Properties predicted by machine learning for possibly hypothetical materials (not first-principles results):

We ran ML-DFT-r2SCAN on Sc2Ni4GaRh3 (P-4m2) and found that its elastic modulus c12 is 144 GPa.
We ran ML-r²SCAN+rVV10 and r²SCAN on BeIn2Te4 (I-42m) and found that its elastic modulus c12 is 25 GPa.
When LaAlIr6 (P4/mmm) is calculated with ML-DFT-r2SCAN, the elastic modulus c12 is 183 GPa.
We ran ML-DFT-r2SCAN on Sc4Rh5Al (P4/mmm) and found that its elastic modulus c12 is 111 GPa.
We ran ML-r²SCAN+U on Mn2InZn4 (Fd-3m) and found that its elastic modulus c12 is 63 GPa.
When C12H12Br4CuN2 (P-1) is calculated with ML-r²SCAN+rVV10, the elastic modulus c12 is 10 GPa.
We ran ML-DFT-r2SCAN on Sc42Al7Co12Ni3As15 (P3m1) and found that its elastic modulus c12 is 60 GPa.
When La6CrTe2 (P-62m) is calculated with ML-r²SCAN+rVV10, the elastic modulus c12 is 32 GPa.
We ran ML-r²SCAN+rVV10 on CuBi2 (C2/m) and found that its elastic modulus c12 is 34 GPa.
When K2RbRhF6 (Fm-3m) is calculated with ML-DFT-r2SCAN, the elastic modulus c12 is 11 GPa.
When CuCa14ZnO16 (P4/mmm) is calculated with ML-DFT-r2SCAN, the elastic modulus c12 is 72 GPa.
We ran ML-r²SCAN+rVV10 on CaPm2TlN (P4/mmm) and found that its elastic modulus c12 is 37 GPa.